Surrogate-model predictions

We ran ML-predicted r²SCAN+rVV10 on P-3m1 Zr5Te6(10-10) on P63/mmc Ti(10-10) and found that its work of separation W_sep is 2.54 J/m². When cubic DyH₂(111)/cubic ZnS(111)B is calculated with ML-predicted r²SCAN+rVV10 (remark: this method failed a lab check: work of separation), the work of separation W_sep is 1.54 J/m². We ran ML-predicted r²SCAN+rVV10 on cubic Bi₂Ir₂O₇(100)/cubic VN(100) and found that its work of separation W_sep is 1.49 J/m². We ran ML-predicted r²SCAN+rVV10 on cubic BaNbO₃(100)/tetragonal In(101) and found that its work of separation W_sep is 1.1 J/m². When cubic YZn(110)/tetragonal NbPd₃(112) is calculated with ML-predicted r²SCAN+rVV10, the work of separation W_sep is 3.33 J/m². We ran ML-predicted r²SCAN+rVV10 on orthorhombic TiGe₂(010)/orthorhombic SrCO₃(100) (remark: this method failed a lab check: work of separation) and found that its work of separation W_sep is 0.87 J/m². We ran ML-predicted r²SCAN+rVV10 on orthorhombic ZrSi(010)/cubic Co₂MnSn(100) and found that its work of separation W_sep is 3.99 J/m². We ran ML-predicted r²SCAN+rVV10 on cubic SrPd₂(100)/cubic Ni₃Ge(100) and found that its work of separation W_sep is 3.1 J/m². When tetragonal MgF₂(101)/orthorhombic PbBr₂(001) is calculated with ML-predicted r²SCAN+rVV10, the work of separation W_sep is 0.35 J/m². When Pm-3m TiRu(111) on F-43m GaN(110) is calculated with ML-predicted r²SCAN+rVV10 (remark: this method failed a lab check: work of separation), the work of separation W_sep is 3.03 J/m². We ran ML-predicted r²SCAN+rVV10 on cubic HfC(100)/hexagonal Nb₃Te₄(101̄0) and found that its work of separation W_sep is 1.35 J/m². When hexagonal Ti₂InN(0001)/orthorhombic CaCl₂(100) is calculated with ML-predicted r²SCAN+rVV10 (remark: this method failed a lab check: work of separation), the work of separation W_sep is 1.14 J/m². We ran ML-predicted r²SCAN+rVV10 on P-3m1 BaMg2As2(0001) on F-43m CdTe(111)B and found that its work of separation W_sep is 0.83 J/m². When hexagonal LiO(112̄0)/tetragonal Sr₂ZnN₂(001) is calculated with ML-predicted r²SCAN+rVV10, the work of separation W_sep is 1.5 J/m². When P63/m Nb3Se4(10-10) on Pa-3 MgTe2(110) is calculated with ML-predicted r²SCAN+rVV10 (remark: this method failed a lab check: work of separation), the work of separation W_sep is 1.2 J/m². We ran ML-predicted r²SCAN+rVV10 on cubic Nb₃Au(111)/orthorhombic Zr₂Se(010) and found that its work of separation W_sep is 3.11 J/m². When cubic Ba₃SnO(110)/cubic TmMg(110) is calculated with ML-predicted r²SCAN+rVV10, the work of separation W_sep is 0.97 J/m². When cubic DyH₂(111)/orthorhombic MgSiN₂(100) is calculated with ML-predicted r²SCAN+rVV10 (remark: this method failed a lab check: work of separation), the work of separation W_sep is 1.77 J/m². We ran ML-predicted r²SCAN+rVV10 on Cmc21 K2S3(100) on R-3m MgB9N(10-11) and found that its work of separation W_sep is 1.16 J/m². We ran ML-predicted r²SCAN+rVV10 on Pbca HfO2(010) on I-4 ZnGa2S4(100) and found that its work of separation W_sep is 1.15 J/m². When Pnma PtGe(001) on Pm-3n Nb3Au(100) is calculated with ML-predicted r²SCAN+rVV10, the work of separation W_sep is 3.64 J/m². We ran ML-predicted r²SCAN+rVV10 on Sr(001)/rutile-structured RuO₂(100) (remark: this method has passed no lab check, and failed one on pairs that react) and found that its work of separation W_sep is 3.85 J/m². When cubic Mo(110)/tetragonal HfO₂(100) is calculated with ML-predicted r²SCAN+rVV10 (remark: this method failed a lab check: work of separation), the work of separation W_sep is 1.97 J/m². When cubic PdAs₂(110)/tetragonal In(101) is calculated with ML-predicted r²SCAN+rVV10, the work of separation W_sep is 1.28 J/m². We ran ML-predicted r²SCAN+rVV10 on cubic Ir(111)/cubic KI(110) (remark: this method failed a lab check: work of separation) and found that its work of separation W_sep is 0.75 J/m². We ran ML-predicted r²SCAN+rVV10 on orthorhombic ZrSi₂(021)/rhombohedral RbTbSe₂(0001) (remark: this method failed a lab check: work of separation) and found that its work of separation W_sep is 0.37 J/m². When rhombohedral Bi(0001)/cubic Fe(100) is calculated with ML-predicted r²SCAN+rVV10, the work of separation W_sep is 1.75 J/m². When I4/mmm TiAl3(112) on Pm-3m LaZn(110) is calculated with ML-predicted r²SCAN+rVV10, the work of separation W_sep is 2.28 J/m². We ran ML-predicted r²SCAN+rVV10 on cubic Li₂AgSb(110)/rhombohedral SrZrN₂(101̄4) and found that its work of separation W_sep is 0.84 J/m². We ran ML-predicted r²SCAN+rVV10 on P-6m2 WN(0001) on P-3m1 HfS2(0001) (remark: this method failed a lab check: work of separation) and found that its work of separation W_sep is 1.54 J/m². We ran ML-predicted r²SCAN+rVV10 on orthorhombic RuAl₂(001)/tetragonal BiOBr(001) and found that its work of separation W_sep is 0.38 J/m². When tetragonal YB₄(100)/cubic Rh(111) is calculated with ML-predicted r²SCAN+rVV10, the work of separation W_sep is 3.56 J/m².